Estimated by a model fitted to DFT

Within surrogate r²SCAN+rVV10, Sr2Nb5O9(001) [P4/mmm] on top of tantalum carbide (100) [Fm-3m] is found to have a work per unit area to separate the interface into two free surfaces of 1.26 J/m².